Formula	Space group	Case	Theory	Remark	Result
Ga2Co2Y	I4/mmm, tetragonal	-	ML-r²SCAN, quasi-harmonic to first order	-	direction-averaged linear expansion coefficient α_L(300 K) computed with the r2SCAN functional 11.5 10⁻⁶/K
Ni2Pt3	R-3c, rhombohedral	-	ML-r2SCAN	-	resistivity ρ at 300 K 8.4 μΩ cm
BaMgMo3O8	P63mc	-	ML-r2SCAN	-	estimated E_g 1.51 eV
In0.375Ga0.625As0.5625Sb0.4375/In0.5625Al0.4375As on InP(001)	-	-	ML-HSE06+SOC	this method failed a lab check	conduction-band edge of the second layer above that of the first layer 0.15 eV
Nd4C3O4	P2/m, monoclinic	-	ML-r²SCAN+U	-	compression modulus 115 GPa
R-3m Sb2Te2Se(0001) on P-3m1 CaZn2P2(0001)	-	-	ML-r²SCAN+rVV10 with HSE06 band edges	-	valence-band edge of the film above that of the substrate -0.34 eV
Al7S10	R32, rhombohedral	-	ML-r2SCAN	-	ε_s 7.1
BaBiO5P	Pnma, orthorhombic	-	ML-r2SCAN	-	ε_s 13.5
In3AgP2S2	P-4m2, tetragonal	Zr(In) defect	ML-r²SCAN+rVV10 with HSE06 band edges	further charges may be stable	(+/0) thermodynamic transition level above the valence band edge 1.15 eV
Na2O(110)/Na(110) interface	-	-	ML-r²SCAN+rVV10 with HSE06 band edges	-	n-type Schottky barrier height 0.38 eV
Ba2K2Si2O7	Pbcn, orthorhombic	-	ML-r2SCAN	-	effective hole mass 8.2 m0
Cd11Sr3	Immm, orthorhombic	-	ML-r2SCAN	-	estimated E_g 0.00 eV